Machine-learning estimates, not calculations

Im-3m K(110) on Cmcm DyCl3(010) by ML-estimated r2SCAN+rVV10 (remark: this method failed a lab check: work of separation) => work of separation 0.73 J m-2